Estimates, from a fitted model

Columns: ML-estimated band gap [eV]; ML-estimated Debye temperature [K]; ML-estimated volume per atom [Å³]; ML-estimated heat conductivity [W/m·K]
CsSnP (P63mc) = 0.99, 195, 33.7, 1.4
InAg<sub>1.75</sub>Sb<sub>5.75</sub>Se<sub>10.85</sub>S<sub>0.15</sub> = 0.97, 171, 26.2, 0.53
Al<sub>2</sub>Na<sub>2</sub>Sb<sub>2</sub>O<sub>7</sub> = 4.04, 341, 14.99, 2.1
Cu<sub>2</sub>GeSe<sub>1.35</sub>S<sub>1.65</sub> = 1.35, 279, 19.92, 1.5
BSbS<sub>2</sub>O = 2.62, 226, 20.0, 2.0
Al<sub>2</sub>Lu<sub>2</sub>K<sub>2</sub>O<sub>7</sub> = 5.60, 410, 14.10, 2.4
Cs<sub>0.85</sub>Rb<sub>0.15</sub>Br = 6.84, 142, 40.3, 0.66
Hf<sub>0.4</sub>BaTi<sub>0.6</sub>O<sub>3</sub> = 3.24, 481, 13.56, 4.4
BaY6Si7O24 = 6.97, 521, 13.11, 2.8
Cs3Sb0.3Bi1.7Cl9 = 2.99, 143, 33.4, 0.30
Gd<sub>2</sub>SiI<sub>2</sub> = 0.46, 170, 33.1, 1.4
Cr<sub>2</sub>GeO<sub>4</sub> = 2.33, 496, 11.15, 3.6
KBa2GaS4 (I-42m) = 3.61, 229, 27.6, 1.3
Lu<sub>0.97</sub>Pr<sub>0.03</sub>PO<sub>4</sub> = 8.60, 488, 11.62, 7.8
Cd<sub>0.95</sub>Ni<sub>0.05</sub>Cl<sub>2</sub> = 5.32, 186, 24.9, 1.5
Rb10Cd4Ge4S17 = 3.05, 186, 28.8, 0.8
Nd2CdO4 = 3.80, 344, 15.50, 2.5
NdSClO<sub>3</sub> (Pnma) = 5.58, 297, 16.73, 1.8
Rb<sub>2</sub>Pt<sub>0.97</sub>Cu<sub>0.03</sub>Cl<sub>6</sub> (Fm-3m) = 2.02, 148, 27.0, 0.8
Cs<sub>2</sub>Sn<sub>0.89</sub>In<sub>0.1</sub>I<sub>5.9</sub> = 1.21, 97.7, 44.6, 0.39
NiFeGaLiS<sub>4</sub> = 1.41, 308, 19.02, 3.1
ReCsF<sub>4</sub>O<sub>2</sub> = 3.53, 145, 17.95, 1.0
La<sub>1.68</sub>V<sub>0.32</sub>O<sub>2.28</sub>B<sub>0.66</sub> (Imma) = 0.89, 380, 14.77, 2.0
Zn0.7Hg0.3Te = 1.15, 188, 29.4, 1.5
Li<sub>6</sub>PS<sub>5</sub>Br = 3.71, 331, 18.86, 1.5
Y3.94Gd0.06SiO4 = 1.06, 453, 17.16, 2.5
ZnSb0.06As1.94 = 1.02, 294, 23.4, 3.7
Sc<sub>0.78</sub>Mn<sub>0.22</sub>GeN<sub>2</sub> = 2.24, 572, 12.14, 9
CuC<sub>2</sub>Br<sub>8</sub> = 2.59, 124, 28.6, 0.9
BeSmRbTe<sub>3</sub> = 1.88, 162, 33.1, 1.0
AsSeI<sub>0.96</sub>Br<sub>0.04</sub> = 1.77, 147, 30.1, 1.0
Cs2La2Ti3O10 = 3.49, 388, 14.43, 1.4